Formula; Space group; Theory; Remark; Result
6H-SiC(000-1)/SrGe interface; -; ML-r2SCAN with HSE06 band edges; this method failed a lab check; E_c − E_F at the interface 2.28 eV
glassy 44ZrO2-37HfO2-19SiO2 (mol%); -; ML-r²SCAN; a learned potential made the glass; dielectric constant κ (static) 17.1
Nb5CrMn4; P4/mmm, no. 123; ML-r²SCAN; -; bulk modulus B 225 GPa
glassy 64.9SiO2-21.6Y2O3-13.5B2O3 (mol%); -; ML-r2SCAN+rVV10; a learned potential made the glass; energy of formation ΔE_f -3.19 eV per atom